Predictions of a model fitted to DFT for real and hypothetical materials:

Calculations on the neutral selenium vacancy in cubic Ca3NaGeSe3 [I-43m] (selenium-rich environment) with ML-r²SCAN yield a formation enthalpy of 4.82 eV.

With ML-r²SCAN, we obtain for a neutral P vacancy in CaNi2P2 [I4/mmm] (P-rich) a formation enthalpy of 2.73 eV.

With ML-r²SCAN, we obtain for the neutral gallium vacancy in monoclinic Ga3AuBa2 [Cm] (gallium-rich environment) a formation enthalpy of 0.92 eV.

With ML-r²SCAN, we obtain for the neutral scandium vacancy in orthorhombic Al2ZrSc [Pmmm] (scandium-rich environment) a formation enthalpy of 2.24 eV.

With ML-r²SCAN, we obtain for the neutral carbon vacancy in rhombohedral Ta2HfC2 [R-3m] (carbon-rich environment) a formation enthalpy of 2.69 eV.

With ML-r2SCAN+U, we obtain for the neutral oxygen vacancy in monoclinic CoFe2Ga3Mg3O12 [P2] (oxygen-rich environment) a formation enthalpy of 4.52 eV.

Calculations on the neutral nitrogen vacancy in cubic Sn7Sc9Hf6N7 [Pm-3m] (nitrogen-rich environment) with ML-r²SCAN yield a formation enthalpy of 4.09 eV.

With ML-r²SCAN, we obtain for the neutral oxygen vacancy in monoclinic HgNd2O4 [C2/m] (oxygen-rich environment) a formation enthalpy of 2.56 eV.